Machine-learning estimates, not calculations

Q: What does ML-r2SCAN+rVV10 give for CuAu(101)/Ag2F(10-10)?
A: The work of separation per unit area is 1.57 J m⁻².

Task: estimate the ML-r2SCAN+rVV10 result for P213 CoSi(110) on I41md NbAs(101).
Answer: work of separation per unit area 2.99 J m⁻²

Task: estimate the ML-r2SCAN+rVV10 result for YB2(10-11)/Nb(100).
Answer: work of separation per unit area 3.52 J m⁻²

Q: What does ML-r2SCAN+rVV10 give for Pm-3m MgPd(100) on Fm-3m Ca(100)?
A: The work of separation per unit area is 2.51 J m⁻².

Task: estimate the ML-r2SCAN+rVV10 result for FeNi3(100)/Cu2CdSnS4(001) (remark: this method failed a lab check: work of separation).
Answer: work of separation per unit area 2.66 J m⁻²

Q: What does ML-r2SCAN+rVV10 give for a film of Ba(110) on Y2SiO5(001) (remark: this method failed a lab check: a work of adhesion's change between two substrates)?
A: The interface separation energy is 1.03 J m⁻².

Q: What does ML-r2SCAN+rVV10 give for Pnna GeAsSe(001) on I41/a CaZnF4(001)?
A: The work of separation per unit area is 0.38 J m⁻².

Task: estimate the ML-r2SCAN+rVV10 result for PtS(101)/Lu2Ti2O7(110).
Answer: work of separation per unit area 0.65 J m⁻²

Task: estimate the ML-r2SCAN+rVV10 result for Mo(110) on WSi2(101) (molybdenum disilicide structure) (remark: this method has passed no lab check, and failed one on pairs that react).
Answer: interface separation energy 4.36 J m⁻²

Q: What does ML-r2SCAN+rVV10 give for TiRe(110)/TiH2(112)?
A: The work of separation per unit area is 4.11 J m⁻².

Task: estimate the ML-r2SCAN+rVV10 result for NbP(001)/Ta3Al2C(100).
Answer: work of separation per unit area 4.29 J m⁻²

Task: estimate the ML-r2SCAN+rVV10 result for A15 W(110)/Nb2Se(001).
Answer: work of separation per unit area 2.95 J m⁻²

Q: What does ML-r2SCAN+rVV10 give for AuSn4(010)/Zr(0001)?
A: The work of separation per unit area is 2.91 J m⁻².

Q: What does ML-r2SCAN+rVV10 give for NiSi2(111)/FeRh(110)?
A: The work of separation per unit area is 3.2 J m⁻².

Q: What does ML-r2SCAN+rVV10 give for R-3m Bi(01-12) on P6/mmm YCu5(0001)?
A: The work of separation per unit area is 1.97 J m⁻².

Task: estimate the ML-r2SCAN+rVV10 result for Bi2Ti4O11(201)/YOF(0001).
Answer: work of separation per unit area 0.68 J m⁻²

Task: estimate the ML-r2SCAN+rVV10 result for P-1 Nb2Se9(010) on P-3m1 SrZn2As2(10-11).
Answer: work of separation per unit area 0.46 J m⁻²

Task: estimate the ML-r2SCAN+rVV10 result for a film of Tl(0001) on VSi-terminated V3Si(001) (remark: this method has passed no lab check, and failed one on pairs that react).
Answer: interface separation energy 1.89 J m⁻²

Q: What does ML-r2SCAN+rVV10 give for V(110)/monoclinic HfO2(10-1) (remark: this method failed a lab check: work of separation)?
A: The work of separation per unit area is 2.53 J m⁻².

Task: estimate the ML-r2SCAN+rVV10 result for R-3m Ba2PCl(10-14) on F-43m GaN(110).
Answer: work of separation per unit area 1.39 J m⁻²

Q: What does ML-r2SCAN+rVV10 give for ZnSnP2(110)/Ge(110)?
A: The work of separation per unit area is 2.2 J m⁻².

Task: estimate the ML-r2SCAN+rVV10 result for K(111)/TaB(111).
Answer: work of separation per unit area 1.05 J m⁻²

Q: What does ML-r2SCAN+rVV10 give for Pnnm In4Se3(100) on F-43m AlAs(100)?
A: The work of separation per unit area is 1.19 J m⁻².

Task: estimate the ML-r2SCAN+rVV10 result for Sr(111) on NiGe(111) (MnP structure) (remark: this method has passed no lab check, and failed one on pairs that react).
Answer: interface separation energy 1.92 J m⁻²